# Surrogate-model predictions for known or invented materials

When a film of tetragonal CuInTe<sub>2</sub> (110) on monoclinic Te<sub>2</sub>O<sub>5</sub> (10-1) is calculated with ML-r²SCAN+rVV10 with HSE06 band edges, the valence band offset E<sub>v</sub>(CuInTe<sub>2</sub>) − E<sub>v</sub>(Te<sub>2</sub>O<sub>5</sub>) is 2.57 eV.
We ran ML-r²SCAN+rVV10 with HSE06 band edges on a film of orthorhombic Rb<sub>2</sub>PtS<sub>2</sub> (011) on orthorhombic Sr<sub>2</sub>Si (100) and found that its valence band offset E<sub>v</sub>(Rb<sub>2</sub>PtS<sub>2</sub>) − E<sub>v</sub>(Sr<sub>2</sub>Si) is -1.87 eV.